These calculated values have been blurred a little, so none is exact

Crystal & Symmetry & Case & Theory & Remark & Result \\
\hline
bulk 2H-MoS2 & - & Ag in interstitial configuration with charge +1 & approximate HSE06 & - & migration barrier (within the (0 0 1) plane) 0.45 eV \\
GaAs & - & interstitial Hf in the +2 charge state, zinc-blende, unpaired electrons: 2 & approximate r2SCAN & The search reached its limit of time before it had tried every likely hop, so a lower path is likelier than usual; If the spin changes on the way, to 0 unpaired electrons, the barrier in r2SCAN could be as low as 0.98 eV; If the spin changes on the way, to 0 unpaired electrons, the barrier in HSE06 could be as low as 1.01 eV & energy barrier for diffusion (excluding formation) (in all three dimensions) 1.83 eV \\
GaN & P63mc & As migration by the interstitial mechanism, wurtzite, charge +3 & approximate HSE06 & - & migration barrier (within the (0 0 1) plane) 1.01 eV \\
GaP & - & vanadium hopping between interstitial positions, charge state 0, unpaired electrons: 5 & approximate HSE & - & 3D migration barrier 0.64 eV \\
bulk 2H-WSe2 & - & F interstitial in charge state -1 & approximate r2SCAN & r2SCAN's barrier changed by -0.10 eV from the smaller supercell to the larger, so it may not be converged in the cell's size & migration barrier (within the (0 0 1) plane) 1.08 eV \\
InGaZnO4 & P2/m & migration of interstitial Mg, ordered crystalline, charge +2 & approximate r2SCAN & - & migration barrier (along [0 1 0]) 1.01 eV \\
AlAs & - & -2 state of Al-site Ge with an adjacent Al vacancy, zinc-blende & approximate r2SCAN & - & diffusion barrier (in all three dimensions) 1.86 eV \\
bixbyite In2O3 & - & Si on the In site paired with a In vacancy carrying total charge -2 & approximate HSE06 & - & diffusion barrier (in all three dimensions) 1.81 eV \\
α-Al2O3 & - & diffusing P interstitials [-1] & approximate r2SCAN & - & rate-limiting migration barrier (in all three dimensions) 0.85 eV \\
wurtzite AlN & - & Ni(i)^+2, unpaired electrons: 2 & approximate HSE06 & - & energy barrier for diffusion (excluding formation) (within the (0 0 1) plane) 1.8 eV \\
zinc-blende CdTe & - & interstitially diffusing Cl carrying total charge -1 & approximate r2SCAN & - & migration enthalpy (in all three dimensions) 0.54 eV \\
SnO & - & interstitial Hf [+2], tetragonal & approximate r2SCAN & r2SCAN's barrier changed by +0.37 eV from the smaller supercell to the larger, so it may not be converged in the cell's size; In r2SCAN a form with the displaced host atom further from the guest, or the host further rearranged, lies up to 0.5 eV below the lowest compact form & activation energy for migration (within the (0 0 1) plane) 2.27 eV \\
anatase TiO2 & - & +2 state of interstitial Zn & approximate r2SCAN & - & migration barrier (in all three dimensions) 0.76 eV \\
ZnTe & - & Cl_int^-1, zinc-blende & approximate r2SCAN & - & migration barrier (in all three dimensions) 0.86 eV \\
NiSi & Pnma & interstitial H diffusion, orthorhombic & approximate r2SCAN & - & activation energy for migration (along [0 1 0]) 0.51 eV \\
rutile germanium dioxide & - & interstitial vanadium diffusion, charge state +2, unpaired electrons: 3 & approximate r2SCAN & - & migration barrier along [0 0 1] 1.06 eV \\
ZrSiO4 & I41/amd & vanadium migration by the interstitial mechanism, zircon-type, charge +2, unpaired electrons: 3 & approximate r2SCAN & - & barrier to migration in the [0 0 1] direction 1.19 eV \\
rock-salt ZrN & - & vacancy-mediated S_N (V_N partner) & approximate r2SCAN & - & hopping barrier for long-range diffusion (in all three dimensions) 3.53 eV \\
Sc2O3 & Ia-3 & Zn(i) carrying total charge 0, bixbyite & approximate r2SCAN & - & rate-limiting migration barrier (in all three dimensions) 1.03 eV \\